Surrogate-model predictions

At the ML-predicted r2SCAN+rVV10 level, a Fm3̄m ThO₂(110)/P4/nmm NdOCl(001) stack shows a work of separation of 0.51 J/m².
According to ML-predicted r2SCAN+rVV10, P63/mmc WS2(0001) on Pnma CaTiO3(100) has a work of separation of 0.3 J/m².
At the ML-predicted r2SCAN+rVV10 level, a R3̄m Y₂C(0001)/P6/mmm ScB₂(101̄1) stack shows a work of separation of 2.41 J/m².
At the ML-predicted r2SCAN+rVV10 level, a Cmc2₁ BaMgF₄(010)/Fm3̄m NaCl(100) stack shows a work of separation of 0.52 J/m².